Formula  Symmetry  Method  Plasma energy ħω_p [eV]
Pt4Y3  R-3, #148  ML-r2SCAN  2.9
AlCaMn2O6  I4mm, #107  ML-r2SCAN+U  2.2
La2PtGe3  P6/mmm  ML-r2SCAN  2.9
LiPo4Te3  P3_121, #152  ML-r2SCAN+rVV10  4.6
La2O18Sc12Sr  R3m, #160  ML-r2SCAN  2.4
Sr3Y3Si4  Amm2  ML-r2SCAN  1.5
Ho2NiSi  Amm2, #38  ML-r2SCAN  2.8
Ba5In2As  I4/mcm  ML-r2SCAN  1.4